{"compound": "Ru₄Ga₄Ge₄Si(001) surface", "space_group": "Cmce, orthorhombic", "method": "ML-r2SCAN+rVV10", "ionisation energy [eV]": 4.8}
{"compound": "NaMn₂GaSe₄(101) surface", "space_group": "I-42m, tetragonal", "method": "ML-r2SCAN+rVV10", "ionisation energy [eV]": 5.1}
{"compound": "Al2Cr5BiO12", "space_group": "P-1", "system": "(10-2) surface", "method": "ML-r2SCAN+U", "ionisation energy [eV]": 5.0}
{"compound": "Bi6WO12", "space_group": "R-3", "system": "(11-20) surface", "method": "ML-r2SCAN+rVV10", "ionisation energy [eV]": 4.9}
{"compound": "GeSiS3", "space_group": "C2/m", "system": "(001) surface", "method": "ML-r2SCAN+rVV10", "ionisation energy [eV]": 5.8}
{"compound": "Sr2YBrO6", "space_group": "P21/c", "system": "(110) surface", "method": "ML-r2SCAN", "ionisation energy [eV]": 4.8}
{"compound": "Li₂Ga₂TiGeO₈(111) surface", "space_group": "P2₁2₁2₁, orthorhombic", "method": "ML-r2SCAN", "ionisation energy [eV]": 6.4}
{"compound": "Zn₃InAsS₃(11-20) surface", "space_group": "R3m, rhombohedral", "method": "ML-r2SCAN", "ionisation energy [eV]": 5.6}
{"compound": "PbLa2Te4", "space_group": "I-42d", "system": "(213) surface", "method": "ML-r2SCAN", "ionisation energy [eV]": 5.0}
{"compound": "Ce₂Mo₃O₁₂(010) surface", "space_group": "C2/c, monoclinic", "method": "ML-r2SCAN+U+rVV10", "ionisation energy [eV]": 5.4}
{"compound": "Sr₉Ge₃N₁₀(0001) surface", "space_group": "P6₃/m, hexagonal", "method": "ML-r2SCAN", "ionisation energy [eV]": 3.2}
{"compound": "RbTiSeS₂(1-10) surface", "space_group": "P-1, triclinic", "method": "ML-r2SCAN+rVV10", "ionisation energy [eV]": 4.7}
{"compound": "MgPtNpO₆(0001) surface", "space_group": "P-31c, trigonal", "method": "ML-r2SCAN", "ionisation energy [eV]": 7.4}
{"compound": "YAg₃IBr₇(20-1) surface", "space_group": "P1, triclinic", "method": "ML-r2SCAN", "ionisation energy [eV]": 6.4}
{"compound": "Tl2SCl4", "space_group": "P4/mmm", "system": "(102) surface", "method": "ML-r2SCAN", "ionisation energy [eV]": 6.2}
{"compound": "Sr₉Ca₁₇BeO₂₇(11-20) surface", "space_group": "R3m, rhombohedral", "method": "ML-r2SCAN", "ionisation energy [eV]": 3.8}
{"compound": "CuCdInS₃(22-1) surface", "space_group": "Cm, monoclinic", "method": "ML-r2SCAN", "ionisation energy [eV]": 5.2}
{"compound": "CsK₂LuTe₃(11-1) surface", "space_group": "C2/m, monoclinic", "method": "ML-r2SCAN", "ionisation energy [eV]": 4.1}
{"compound": "Li₄Ca(CN₂)₃(100) surface", "space_group": "Im-3m, cubic", "method": "ML-r2SCAN", "ionisation energy [eV]": 4.3}
{"compound": "SrCuF₆(010) surface", "space_group": "P-1, triclinic", "method": "ML-r2SCAN+rVV10", "ionisation energy [eV]": 8.8}
{"compound": "MgSc₁₆Ge₇Te₃₂(100) surface", "space_group": "P-43m, cubic", "method": "ML-r2SCAN", "ionisation energy [eV]": 4.8}
{"compound": "LaYTiPtO₆(111) surface", "space_group": "C2/m, monoclinic", "method": "ML-r2SCAN", "ionisation energy [eV]": 4.9}
{"compound": "MgLuON", "space_group": "R3m", "system": "(11-20) surface", "method": "ML-r2SCAN+rVV10", "ionisation energy [eV]": 3.8}
{"compound": "Li7GaNb2S10", "space_group": "P2/c", "system": "(121) surface", "method": "ML-r2SCAN", "ionisation energy [eV]": 5.8}